These calculated values have been blurred a little, so none is exact

formula, symmetry, case, method, remark, result
tetragonal SnO, -, Na_Sn-Y_Sn complex, approximate HSE06, -, binding energy evaluated at mid-gap 0.18 eV
cubic Sc2O3, Ia-3, Mg on Sc's site next to interstitial H, approximate HSE06, -, binding energy of the 0 complex 0.41 eV
4H-SiC, -, Cl_C-Ti_Si pair, approximate HSE06, -, association energy for Cl_C(-1) + Ti_Si(0) → Cl_C–Ti_Si(-1) 1.23 eV
diamond cubic Si, -, Au on Si's site next to interstitial Mn, approximate HSE06, -, binding energy of the neutral pair 1.54 eV
bixbyite In2O3, -, Mg on In's site next to Ti on In's site, approximate HSE06, the host may rearrange around Mg_In–Ti_In(+2); the host may rearrange around Mg_In(+1), stabilization energy of the pair in Mg_In(+1) + Ti_In(+1) → Mg_In–Ti_In(+2) 0.27 eV
rutile SnO2, -, In on the Sn site paired with a N_O substitution, approximate HSE06, N_O(+4) may not be converged; the host may rearrange around N_O(+4), stabilization energy of the pair in In_Sn(-1) + N_O(+4) → In_Sn–N_O(+3) 2.51 eV
sapphire (Al2O3), -, C_Al-N_O complex, approximate HSE06, the host may rearrange around C_Al(-2), defect-pair binding energy for C_Al(-2) + N_O(-1) → C_Al–N_O(-3) 0.76 eV
rhombohedral LaAlO3, R-3c, substitutional Si on the Al sublattice next to the O vacancy, approximate HSE06, -, neutral binding energy 0.29 eV
GaSb-I, -, Zn_Ga-V_Ga complex, approximate HSE06, -, binding energy (positive if they attract) (Fermi level at the conduction band's bottom) -0.47 eV
monoclinic ZrO2, -, complex of interstitial F and a F_i interstitial, approximate HSE06, the host may rearrange around F_i–F_i(0); the host may rearrange around F_i(0); F_i can rearrange into a lower defect, energy released by the reaction F_i(0) + F_i(0) → F_i–F_i(0) 2.04 eV
h-BN, -, B monovacancy next to the N-on-B substitution, approximate HSE06, v_B can rearrange into a lower defect, neutral complex dissociation energy 3.11 eV
monoclinic HfO2, -, nearest-neighbour pair of Mg occupying one Hf site and interstitial H, approximate HSE06, -, binding energy in the neutral charge state 4.54 eV
zinc-blende GaAs, F-43m, substitutional Si on the As sublattice paired with a V_Ga vacancy, approximate HSE06, Si_As–v_Ga(0) can rearrange into a lower defect; Si_As–v_Ga can rearrange into a lower defect; v_Ga can rearrange into a lower defect, binding energy with pair and constituents neutral 0.8 eV
zinc-blende CdTe, -, P occupying one Te site and substitutional P on the Te site on neighbouring sites, approximate HSE06, the host may rearrange around P_Te(+1), defect-pair binding energy for P_Te(+1) + P_Te(+1) → P_Te–P_Te(+2) 0.53 eV
wurtzite AlN, -, single Zr atom replacing Al in the first coordination shell of a vacancy on the N sublattice, approximate HSE06, -, energy gain upon Zr_Al(+1) + v_N(0) → Zr_Al–v_N(+1) 1.34 eV
bixbyite Y2O3, -, vacancy of O next to a vacancy of O, approximate HSE06, -, binding energy (positive if they attract) (Fermi level at mid-gap) -0.55 eV
HfSiO4, I41/amd, N on the O sublattice and Si on the Hf sublattice side by side, approximate HSE06, N_O–Si_Hf(+5) may not be converged; N_O(+5) may not be converged; the host may rearrange around N_O(+5), binding energy of the pair in charge state +5 3.37 eV
hexagonal La2O3, -, Ge on La's site next to interstitial O, approximate HSE06, -, complex binding energy for total charge +2 0.47 eV
ceria (CeO2), Fm-3m, Sc on Ce's site next to a vacancy of O, approximate HSE06, -, binding energy for Sc_Ce(-1) + v_O(+2) → Sc_Ce–v_O(+1) 0.55 eV
zinc-blende GaP, -, single O atom replacing P as a nearest neighbour of the Cd_Ga substitutional defect, approximate HSE06, -, pair binding energy for a Fermi level at the valence band's top 1.03 eV
β-Ga2O3, -, nearest-neighbor pair of Zr substituting for Ga and substitutional Cl on the O sublattice, approximate HSE06, -, binding energy for E_F pinned at the host's own trapped hole's level -0.62 eV
2H-WS2, P63/mmc, complex of a V_W vacancy and a tungsten vacancy, approximate HSE06, -, binding energy with pair and constituents neutral 1.96 eV
wurtzite GaN, P63mc, substitutional Ca on the Ga site and a single B atom replacing Ga side by side, approximate HSE06, -, binding energy (positive if they attract) (B_Ga(+1) + Ca_Ga(0) → B_Ga–Ca_Ga(+1)) 0.72 eV
cubic diamond (C), -, substitutional Sn on the C site paired with the Sn_C substitutional defect at nearest-neighbour distance, approximate HSE06, Sn_C–Sn_C(+1) may not be converged, stabilization energy of the pair in Sn_C(0) + Sn_C(0) + h⁺ → Sn_C–Sn_C(+1) -2.49 eV